Estimated by a model fitted to DFT

Fm-3m Ir(110) on Pm-3m TmMg(100) by ML-r2SCAN+rVV10 => work of separation 4.98 J/m²
Bi(0001)/WSi<sub>2</sub>(101) interface by ML-r2SCAN+rVV10 (remark: this method has passed no lab check, and failed one on pairs that react) => work of separation 1 J/m²
full-Heusler Co<sub>2</sub>FeAl(110)/tetragonal BaZrN<sub>2</sub>(001) interface by ML-r2SCAN+rVV10 (remark: this method failed a lab check: work of separation) => work of separation 1.04 J/m²
cubic PdCu<sub>3</sub>(100)/rhombohedral Sb<sub>2</sub>Te<sub>3</sub>(0001) interface by ML-r2SCAN+rVV10 (remark: this method failed a lab check: work of separation) => work of separation 1.36 J/m²
rhombohedral BaSiF<sub>6</sub>(11-20)/zircon-type ZrSiO<sub>4</sub>(110) interface by ML-r2SCAN+rVV10 => work of separation 0.32 J/m²
Pm-3m Ni3Si(110) on Fm-3m YSe(100) by ML-r2SCAN+rVV10 => work of separation 2.61 J/m²
cubic ZrMo<sub>2</sub>(111)/tetragonal Zr<sub>2</sub>Ni(110) interface by ML-r2SCAN+rVV10 => work of separation 5.38 J/m²
cubic LaTe(100)/rhombohedral NaTmS<sub>2</sub>(10-14) interface by ML-r2SCAN+rVV10 (remark: this method failed a lab check: work of separation) => work of separation 0.94 J/m²